Surrogate-model predictions

1. gallium(III) nitride, complex of C incorporated on the Ga sublattice and Hf incorporated on the Ga sublattice (C(Ga)–Hf(Ga)): ML-predicted HSE06 binding energy of the complex ((C(Ga)-Hf(Ga))⁺ formed from C(Ga)⁺ + Hf(Ga)⁺ + e⁻, positive = bound) 0.55 eV
2. disilicon dinitride oxide [Cmc2₁], complex of Li incorporated on the Si sublattice and a Mn interstitial (Li(Si)–Mnᵢ): ML-predicted HSE06 binding energy of the complex (EF at the VBM, positive = bound) 2.49 eV
3. germanium, complex of a C interstitial and a Cr interstitial (Cᵢ–Crᵢ): ML-estimated HSE06 binding energy of the complex (neutral defects, positive = bound) 1.86 eV
4. zircon-type hafnium orthosilicate, complex of Be incorporated on the Si sublattice and Lu incorporated on the Si sublattice (Be(Si)–Lu(Si)): ML-estimated HSE06 binding energy of the complex (neutral defects, positive = bound) 1.7 eV
5. β-silicon nitride [P6₃/m], complex of C incorporated on the Si sublattice and a vanadium interstitial: ML-predicted HSE06 binding energy of the complex (neutral defects, positive = bound) 2.88 eV
6. rutile stannic oxide, complex of Be incorporated on the Sn sublattice and Sb incorporated on the Sn sublattice (Be(Sn)–Sb(Sn)): surrogate HSE06 binding energy of the complex (EF at the VBM, positive = bound) -0.1 eV
7. gallium(III) phosphide, complex of C incorporated on the Ga sublattice and Sn incorporated on the Ga sublattice (C(Ga)–Sn(Ga)): surrogate HSE06 binding energy of the complex (neutral defects, positive = bound) 1.23 eV
8. tungstenite (tungsten disulphide) [P6₃/mmc], complex of Be incorporated on the W sublattice and In incorporated on the W sublattice (Be(W)–In(W)): surrogate HSE06 binding energy of the complex ((Be(W)-In(W))⁻ formed from Be(W)⁰ + In(W)⁻, positive = bound) 0.7 eV
9. baddeleyite-type hafnia, complex of a Cr interstitial and a F interstitial (Crᵢ–Fᵢ): ML-estimated HSE06 binding energy of the complex ((Crᵢ-Fᵢ)⁺ formed from Crᵢ²⁺ + Fᵢ⁻, positive = bound) 0.86 eV
10. gallium(III) arsenide, complex of Mo incorporated on the Ga sublattice and a N interstitial (Mo(Ga)–Nᵢ): ML-predicted HSE06 binding energy of the complex ((Mo(Ga)-Nᵢ)⁻ formed from Mo(Ga)⁰ + Nᵢ⁻, positive = bound) 0.65 eV
11. bixbyite In2O3 [Ia-3], W on In's site next to interstitial Mn: estimated HSE06 binding energy of the complex (neutral defects, positive = bound) 0.64 eV
12. monoclinic ZrO2 [P21/c], C on O's site next to interstitial Fe: ML-estimated HSE06 binding energy of the complex ((C(O)-Feᵢ)⁷⁺ formed from C(O)⁶⁺ + Feᵢ⁺, positive = bound) -0.71 eV
13. diamond cubic Si [Fd-3m], vacancy of Si next to interstitial vanadium (V, which isn't a vacancy): surrogate HSE06 binding energy of the complex ((V(Si)-vanadiumᵢ)⁺ formed from V(Si)⁰ + vanadiumᵢ⁺, positive = bound) 2.42 eV
14. 4H-silicon carbide [P6₃mc], complex of B incorporated on the C sublattice and a Mn interstitial (B(C)–Mnᵢ): surrogate HSE06 binding energy of the complex ((B(C)-Mnᵢ)⁺ formed from B(C)⁻ + Mnᵢ²⁺, positive = bound) 1.95 eV
15. indium(III) phosphide, complex of Nb incorporated on the In sublattice and Se incorporated on the P sublattice (Nb(In)–Se(P)): ML-estimated HSE06 binding energy of the complex (EF at the VBM, positive = bound) -0.86 eV
16. C [Fd-3m], interstitial N next to interstitial vanadium (V, which isn't a vacancy): ML-predicted HSE06 binding energy of the complex ((Nᵢ-vanadiumᵢ)⁰ formed from Nᵢ⁻ + vanadiumᵢ⁺, positive = bound) 4.3 eV
17. rutile GeO2 [P42/mnm], As on O's site next to Fe on Ge's site: ML-HSE06 binding energy of the complex (neutral defects, positive = bound) 1.4 eV
18. beta-gallium(III) oxide, complex of F incorporated on the O sublattice and I incorporated on the O sublattice (F(O)–I(O)): estimated HSE06 binding energy of the complex (neutral defects, positive = bound) -0.14 eV
19. 2H-tungsten diselenide, complex of As incorporated on the Se sublattice and a Cu interstitial (As(Se)–Cuᵢ): ML-HSE06 binding energy of the complex (EF at midgap, positive = bound) 0.65 eV
20. θ-Al2O3 [C2/m], As on Al's site next to S on O's site: ML-estimated HSE06 binding energy of the complex ((As(Al)-S(O))⁴⁺ formed from As(Al)²⁺ + S(O)²⁺, positive = bound) -1.29 eV
21. cadmium telluride, complex of a Te vacancy and a F interstitial (V(Te)–Fᵢ): ML-predicted HSE06 binding energy of the complex ((V(Te)-Fᵢ)⁺ formed from V(Te)²⁺ + Fᵢ⁻, positive = bound) 1.12 eV
22. MgO [Fm-3m], Nb on Mg's site next to Sn on Mg's site: ML-predicted HSE06 binding energy of the complex ((Nb(Mg)-Sn(Mg))⁰ formed from Nb(Mg)⁰ + Sn(Mg)⁰, positive = bound) 0.61 eV
23. zinc-blende ZnS [F-43m], Cl on S's site next to Mo on Zn's site: surrogate HSE06 binding energy of the complex (EF at midgap, positive = bound) 0.18 eV
24. aluminum nitride, complex of As incorporated on the N sublattice and La incorporated on the Al sublattice (As(N)–La(Al)): ML-predicted HSE06 binding energy of the complex ((As(N)-La(Al))²⁺ formed from As(N)²⁺ + La(Al)⁰, positive = bound) 0.96 eV